Machine-learning estimates, not calculations

| compound | case | method | binding energy (Cu_Hf• + Fe_Hf• → (Cu_Hf-Fe_Hf)••, positive = bound) [eV] |
|---|---|---|---|
| hafnon (hafnium orthosilicate) | Cu_Hf-Fe_Hf | ML-estimated HSE06 hybrid DFT | 0.01 |